InAlP (81.25% In)/In0.75Ga0.25As0.3125P0.6875, (001) orientation, at the in-plane lattice constant of InP; ML-HSE06+SOC (remark: this method failed a lab check); electron barrier from the first layer into the second -0.35 eV